Calculated results with some random noise added

Task: estimate the approximate HSE06 result for the N-on-O substitution as a nearest neighbour of the Ge_La substitutional defect in hexagonal La2O3 (remark: the host may rearrange around Ge_La–N_O(-2)).
Answer: E(0/-2) − E_VBM 3.45 eV